Machine-learning estimates for known or invented materials (not first-principles results).

According to ML-r2SCAN, Sr₄Cu₂O₇ [C2, no. 5] (T = 300 K) has a κ_lat without phonon-isotope scattering of 4 W/m-K.